Predictions of a model fitted to DFT for materials that may not exist (not first-principles results).

Gd2O2Se [P-3m1] by ML-r2SCANh → ε∞ 5.10